Properties predicted by machine learning for materials that may not exist (not calculations):

* cubic Al<sub>2</sub>Ge<sub>3</sub>O<sub>12</sub>Sr<sub>3</sub> (No. 230), Mg<sub>i</sub>: an ML model of the study of a defect (r²SCAN, against HSE06's band edges) (remark: further charges may be stable) E<sub>f</sub>(defect) at E<sub>F</sub> = (E<sub>V</sub> + E<sub>C</sub>)/2 for the most favorable chemical potentials 2.78 eV
* tetragonal BaFMgSb (No. 129), F<sub>Sb</sub>, growth conditions most conducive to defect formation: ML-r²SCAN with HSE06 band edges (remark: further charges may be stable) energy of defect formation with the Fermi level at the gap centre 1.45 eV
* monoclinic Ca<sub>3</sub>In<sub>2</sub>P<sub>4</sub> (No. 14), O<sub>P</sub>, growth conditions most conducive to defect formation: ML-r²SCAN+rVV10 with HSE06 band edges (remark: further charges may be stable) energy of defect formation with the Fermi level at the gap centre 1.83 eV
* rhombohedral Rb<sub>3</sub>Sc<sub>3</sub>Se<sub>8</sub>Zr (No. 166), Ba<sub>Rb</sub>: an ML model of the study of a defect (r²SCAN+rVV10, against HSE06's band edges, with one trapped carrier's self-interaction removed) (remark: further charges may be stable) E<sub>f</sub>(defect) at E<sub>F</sub> = (E<sub>V</sub> + E<sub>C</sub>)/2 for the most favorable chemical potentials -0.34 eV
* rhombohedral Lu<sub>6</sub>O<sub>12</sub>Te (No. 148), Te<sub>Lu</sub>, growth conditions most conducive to defect formation: ML-r²SCAN with HSE06 band edges (remark: further charges may be stable) energy of defect formation with the Fermi level at the gap centre 0.45 eV
* orthorhombic RaSc<sub>2</sub>Te<sub>4</sub> (No. 62), Hf<sub>Sc</sub>, growth conditions most conducive to defect formation: ML-r²SCAN+rVV10 with HSE06 band edges (remark: further charges may be stable) energy of defect formation with the Fermi level at the gap centre -0.09 eV
* monoclinic Ge<sub>4</sub>Se<sub>6</sub>Si (No. 9), P<sub>Si</sub>: an ML model of the study of a defect (r²SCAN+rVV10, against HSE06's band edges) (remark: further charges may be stable) E<sub>f</sub>(defect) at E<sub>F</sub> = (E<sub>V</sub> + E<sub>C</sub>)/2 for the most favorable chemical potentials 1.08 eV
* cubic Cu<sub>3</sub>TaS<sub>4</sub> (copper tantalum sulfide) (No. 215), v<sub>S</sub>, growth conditions most conducive to defect formation: ML-r²SCAN with HSE06 band edges (remark: further charges may be stable) energy of defect formation with the Fermi level at the gap centre 3.14 eV
* trigonal AgAlF<sub>6</sub>Zn (No. 163), Sr<sub>Ag</sub>, growth conditions most conducive to defect formation: ML-r²SCAN with HSE06 band edges (remark: further charges may be stable) energy of defect formation with the Fermi level at the gap centre 1.46 eV
* LiSrN (P42/mmc), S on N's site: an ML model of the study of a defect (r²SCAN, against HSE06's band edges) (remark: further charges may be stable) E<sub>f</sub>(defect) at E<sub>F</sub> = (E<sub>V</sub> + E<sub>C</sub>)/2 for the most favorable chemical potentials 0.58 eV
* orthorhombic Ga<sub>4</sub>O<sub>7</sub>Sr (No. 31), Mg<sub>Ga</sub>, growth conditions most conducive to defect formation: ML-r²SCAN with HSE06 band edges (remark: further charges may be stable) energy of defect formation with the Fermi level at the gap centre 1.38 eV
* triclinic MgNbO<sub>3</sub> (No. 2), H<sub>i</sub>: an ML model of the study of a defect (r²SCAN, against HSE06's band edges) (remark: further charges may be stable) E<sub>f</sub>(defect) at E<sub>F</sub> = (E<sub>V</sub> + E<sub>C</sub>)/2 for the most favorable chemical potentials 1.49 eV